Machine-learned estimates follow: all values approximate what the named method would give, and none is a calculation or measurement. Some random noise has been added.

The predicted interstitial detachment energy (cost of moving the added interstitial far from the cluster, all species neutral) for a complex of one vacancy and two Mg on adjoining lattice sites in Si with one Al atom in an interstitial position attached, using ML-HSE06, is about 3.0 eV.
The value we adopt for the ML-HSE06 total complex binding energy (summed formation energies of the neutral constituents minus that of the neutral cluster) of a monovacancy with one Se and three Al substituted in its first shell in Ge is about 3.8 eV.
For a system consisting of Mo at an interstitial site held at the vacancy-centred Ga4V cluster in Ge (Fd-3m), the ML-HSE06 trapping energy (energy released when the neutral cluster binds one more neutral interstitial) is 2.65 eV.
The predicted neutral-pair binding energy for the nearest-neighbour pair of Ga substituting for Ge and one Sc atom in an interstitial position in SiGe, using ML-HSE06, is 1.4 eV.
System: a complex of Na on the Si sublattice and a monovacancy at nearest-neighbour separation in Si (Fd-3m); functional: ML-HSE06; neutral-pair binding energy: 2.9 eV.
The ML-HSE06 functional places the pairwise binding energy for Si with a single Cd atom replacing Si sitting right next to Te substituting for Si (remark: all defects neutral) at 2.49 eV.
Estimated incremental interstitial binding energy for the defect in Si (Fd-3m) made by adding an extra Cl atom between lattice sites to a complex of one vacancy and two Sb on adjoining lattice sites (remark: all defects neutral) (ML-HSE06): about 3.48 eV.
ML-HSE06 pair dissociation energy (energy needed to split the neutral pair into isolated neutral defects) for Zn occupying one Ge site immediately neighbouring Au on a host lattice site in germanium: 1.0 eV.
Entry for the vacancy-centred CGaV cluster in Ge (Fd-3m): ML-HSE06 total complex binding energy (summed formation energies of the neutral constituents minus that of the neutral cluster) = 0.77 eV.
The ML-HSE06 data give the pair binding strength (energy by which the neutral pair lies below its separate neutral constituents) for interstitial O as a nearest neighbour of a single Au atom replacing Si in SiGe as 0.58 eV.
The predicted overall cluster binding energy (all species neutral, positive when more stable than the fully separated parts) for a vacant site bordered by two S and one P in substitutional positions in Si (Fd-3m), using ML-HSE06, is 7.1 eV.
Within ML-HSE06, the pair binding energy (neutral charge states, negative if unbound) for Cd occupying one Ge site and a single Cr interstitial side by side in SiGe, ordered as zinc blende (the real alloy is random) comes to about 2.0 eV.
With ML-HSE06, the defect-defect binding energy for the 1NN complex of P substituting for Ge with Sn on the Si sublattice in SiGe (remark: all defects neutral) is about 0.5 eV.
Note that the ML-HSE06 binding energy (energy released when two neutral defects form a neutral pair) for SiGe (F-43m) with N at a site normally held by Si sitting right next to one Au atom in an interstitial position is 1.6 eV.
Density functional theory with ML-HSE06 puts the defect-defect binding energy for the Au-on-Ge substitution with one Mn atom in place of a host Ge atom as its nearest neighbour in SiGe, ordered as zinc blende (the real alloy is random) (remark: all defects neutral) at 0.7 eV.
